# Machine-learning estimates for real and hypothetical materials

Within ML-r2SCAN, MnNi3Sb4Pd22 [Pmc2_1, orthorhombic] is found to have a Drude plasma frequency of 2.76 eV.
Li4Zn3S5 [I-4m2] was studied in ML-r2SCAN, where its compression modulus equals 58 GPa.
Within ML-r2SCAN, Ca2MgZn6 [P-3m1] is found to have a Drude plasma frequency of 5.60 eV.
The (11-2) surface of Fe2Rh5Pt5 [C2/m] was studied in ML-r2SCAN, where its γ_surf equals 2.03 J/m2.
Within ML-r2SCAN, magnesium selenate [Cmce, orthorhombic] is found to have a shear modulus of 48.4 GPa.
the (103) Ni2Pt3 surface [P4/nmm, tetragonal] was studied in ML-r2SCAN, where its work function φ equals 5.13 eV.
Pm-3m LuMg(100) on P63/mmc YCuO2(10-10) was studied in ML-r²SCAN+rVV10 with HSE06 band edges (remark: this method failed a lab check), where its n-type barrier height equals 1.25 eV.
Within ML-HSE06, In_Cd in CuCd2GaS4 [I-42m, tetragonal] (remark: further charges may be stable) is found to have a (0/1+) charge transition level above the VBM of 1.82 eV.
GaFeAl2 [P4/mmm, tetragonal] was studied in ML-r2SCAN, where its shear modulus equals 67 GPa.
amorphous Ti64Si24Hf12 oxide was studied in ML-r²SCAN+rVV10 (remark: a learned potential made the glass), where its density ρ equals 4.14 g/cc.
Sc on Cd's site in CdSc2S4 [Pnma] was studied in ML-DD-RSH-CAM (remark: further charges may be stable), where its (0/1+) charge transition level above the VBM equals 2.75 eV.
Within ML-r2SCAN, Vac_O[0] in Ga2AlVO6 [C2/c, monoclinic] (oxygen-rich environment) is found to have an E_form of 4.78 eV.
amorphous Al0.5Si0.36W0.14O1.89 was studied in ML-r²SCAN+rVV10 (remark: a learned potential made the glass), where its Young's modulus equals 79 GPa.
Within an ML model of a dielectric-dependent hybrid+SOC, a Na0.5Ag0.5TaO3/La0.5Y0.5LuO3 heterostructure, (001) orientation, at the in-plane lattice constant of GdScO3 (remark: this method failed a lab check) is found to have a conduction band discontinuity ΔEc (positive if higher in La0.5Y0.5LuO3) of 3.11 eV.
Within ML-r²SCAN+rVV10, MgAl2Ge2O8 [P-1, triclinic] is found to have a compression modulus of 95 GPa.
Mg9Be3Po8S4 [R3m, rhombohedral] was studied in ML-r2SCAN (remark: without LO-TO splitting), where its highest-frequency Γ mode without LO–TO splitting equals 488 cm^-1.